Machine-learning estimates, not calculations

Sr(111)/TaN-terminated tungsten carbide-structured TaN(10−11) stack; surrogate r2SCAN+rVV10 (remark: this method has passed no lab check, and failed one on pairs that react); work of separation 2.2 J/m²
film of bcc Cr(110) on rhombohedral LaSb5O12(10-14); surrogate r2SCAN+rVV10 (remark: this method failed a lab check: work of separation); work of separation 3.58 J/m²
film of cubic Yb(110) on hexagonal Dy(10-10); surrogate r2SCAN+rVV10; work of separation 1.8 J/m²
film of L12 ThRh3(100) on hexagonal NbN(10-12); surrogate r2SCAN+rVV10; work of separation 5.35 J/m²
Ga(010) on MoC(10−11) (tungsten carbide structure); surrogate r2SCAN+rVV10 (remark: this method has passed no lab check, and failed one on pairs that react); work of separation 2.85 J/m²
film of cubic TiC(100) on C15 LuIr2(110); surrogate r2SCAN+rVV10; work of separation 3.14 J/m²
film of hexagonal WSe2(0001) on tetragonal BaTiO3(110); surrogate r2SCAN+rVV10; work of separation 0.32 J/m²
film of pyrochlore Bi2Ir2O7(100) on C15 YRh2(100); surrogate r2SCAN+rVV10; work of separation 4.51 J/m²
Ce(111)/LiCl(110) stack; surrogate r2SCAN+rVV10 (remark: this method failed a lab check: a work of adhesion's change between two substrates); work of separation 0.71 J/m²
film of cubic CoAl(110) on cubic ScS(100); surrogate r2SCAN+rVV10; work of separation 1.83 J/m²
P213 PtAl(110) on Fm-3m K2SnCl6(110); surrogate r2SCAN+rVV10 (remark: this method failed a lab check: work of separation); work of separation 1.19 J/m²
film of β-Mo2N(100) on hexagonal Hf3Al3C5(0001); surrogate r2SCAN+rVV10; work of separation 3.11 J/m²
film of tetragonal Sr2Nb5O9(001) on cubic YPd3(100); surrogate r2SCAN+rVV10; work of separation 2.42 J/m²
K(110) on C-ended Ti3AlC(111) (antiperovskite structure); surrogate r2SCAN+rVV10 (remark: this method has passed no lab check, and failed one on pairs that react); work of separation 1.27 J/m²
film of trigonal BaMg2As2(0001) on trigonal Se(10-10); surrogate r2SCAN+rVV10; work of separation 0.57 J/m²
Immm Ti3B4(001) on I4/mmm La2O2Te(101); surrogate r2SCAN+rVV10 (remark: this method failed a lab check: work of separation); work of separation 0.91 J/m²
film of tetragonal TiAlN2(001) [rock salt (100)] on tetragonal CuAl2(101); surrogate r2SCAN+rVV10; work of separation 1.77 J/m²
film of anti-ThCr2Si2-type La2BiO2(103) on hexagonal SrAs(10-10); surrogate r2SCAN+rVV10 (remark: this method failed a lab check: work of separation); work of separation 1.03 J/m²
film of orthorhombic MgTe2O5(001) on orthorhombic Ag2O3(010); surrogate r2SCAN+rVV10; work of separation 1.79 J/m²
film of rhombohedral KHoS2(0001) on orthorhombic Ta3N5(001); surrogate r2SCAN+rVV10; work of separation 0.57 J/m²
film of tetragonal BaTe3(101) on trigonal BaMg2Sb2(0001); surrogate r2SCAN+rVV10; work of separation 0.64 J/m²
film of monoclinic MoO2(100) on tetragonal TaO2(100); surrogate r2SCAN+rVV10; work of separation 3.3 J/m²
film of hexagonal ZrNi3(0001) on bcc Mo(100); surrogate r2SCAN+rVV10; work of separation 4.15 J/m²
film of NaCl-type HoS(100) on orthorhombic Li2PdO2(001); surrogate r2SCAN+rVV10 (remark: this method failed a lab check: work of separation); work of separation 1.5 J/m²